Predictions of a model fitted to DFT for possibly hypothetical materials (not first-principles results)

| Compound | Symmetry | Theory | Result |
|---|---|---|---|
| PdPtZn4 | No. 12 | ML-r²SCAN | plasma energy 7.40 eV |
| Ho9Nb3FeGe7 | No. 99 | ML-r²SCAN | K_0 90 GPa |